Machine-learning estimates, not calculations

Task: estimate the ML-DFT (r2SCAN) result for migration of the Sn interstitial in 3C-silicon carbide (neutral).
Answer: migration barrier 2.08 eV

Task: estimate the estimated DFT (r2SCAN) result for Mo migration by the interstitial mechanism in SnO [P4/nmm] (tetragonal, charge +3).
Answer: migration barrier 1.26 eV

Task: estimate the estimated hybrid DFT (HSE06) result for F migration by the vacancy mechanism in BeO [P63mc] (wurtzite, on O's site, paired with a vacancy of O, charge -1).
Answer: migration barrier 5.26 eV

Q: What does ML-estimated DFT (r2SCAN) give for migration of the Sb interstitial in rhombohedral yttrium oxyfluoride (+1 charge state)?
A: The migration barrier is 1.42 eV.

Task: estimate the ML-estimated DFT (r2SCAN) result for migration of the Cr interstitial in zinc telluride (+3 charge state).
Answer: migration barrier 1.12 eV

Q: What does estimated DFT (r2SCAN) give for migration of the La interstitial in gallium phosphide (+3 charge state)?
A: The migration barrier is 1.39 eV.

Task: estimate the estimated DFT (r2SCAN) result for Bi migration by the interstitial mechanism in ZrO2 [P42/nmc] (tetragonal, charge +3).
Answer: migration barrier 1.93 eV

Q: What does ML-hybrid DFT (HSE06) give for diffusion of F-site N via F vacancies in fluorite-type calcium fluoride (-1 charge state)?
A: The migration barrier is 1.31 eV.